formula & space group & method & ε$_{2}$^inter(5 eV) \\
\hline
HfGeO & P4/nmm & ML-r²SCAN & 9 \\